A fitted model's guesses for known or invented materials (not simulated directly):

Crystal	Space group	Case	Functional	Remark	Result
GaN channel with a Hf2Sb2O9 dielectric	-	-	ML-r2SCAN with hybrid band edges	a learned potential made the glass; this method failed a lab check	conduction-band offset (Hf2Sb2O9 minus GaN) 0.6 eV
SrMgSb2	P4/nmm	-	ML-r2SCAN+rVV10	-	formation energy -0.9 eV/atom
MgTlPb4Cl11	Pna21	-	ML-r2SCAN+rVV10	-	predicted energy band gap 3.8 eV
SrSe	P42/mmc	(111) surface, from the bulk band edges	ML-HSE06	-	E_vac − E_VBM 4.5 eV
film of monoclinic Y2Si2O7(110) on orthorhombic Si2N2O(110)	-	-	ML-r2SCAN+rVV10 with HSE06 band edges	-	valence-band offset (Y2Si2O7 minus Si2N2O) -1.2 eV
Y6Zr4Ge3Se10S3	P3m1	(0001) face	ML-RPBE	-	RPBE Ead(CO) -0.1 eV
La2Ni3Cu	Fmmm	-	ML-r²SCAN	-	ħω_p 3.1 eV
Mg3CdTe4	P-4m2	Co on Mg's site	ML-r2SCAN+rVV10 with HSE06 band edges	further charges may be stable	(0/-1) charge transition level above the VBM 2.1 eV